# Approximate values from a learned model for materials that may not exist (not calculations)

[ML-r2SCAN with HSE06 band edges] ZnInAlO₄ [Cmcm], Co at the Al position (remark: further charges may be stable): transition level above valence band (0/-1) = 2.59 eV
[ML-HSE06 + SOC] Zn₀.₅Mg₀.₅S₀.₃₇₅Se₀.₆₂₅/GaAsP (P content 37.5%) heterostructure, pseudomorphic on Zn₀.₈₁₂₅Mg₀.₁₈₇₅Se(110) (remark: this method failed a lab check): hole barrier from the first layer into the second = -1.53 eV